Approximate values from a learned model (not simulated directly)

When bilayer Sb2S2O is calculated with ML-r2SCAN+rVV10 (remark: this method failed a lab check), the separation work is 0.352 J m-2.

When BL GeTe is calculated with ML-r2SCAN+rVV10 (remark: this method failed a lab check), the separation work is 0.343 J m-2.

We ran ML-r2SCAN+rVV10 on BL SnNCl (remark: this method failed a lab check) and found that its separation work is 0.231 J m-2.

When bilayer PtCu is calculated with ML-r2SCAN+rVV10 (remark: this method failed a lab check), the separation work is 0.447 J m-2.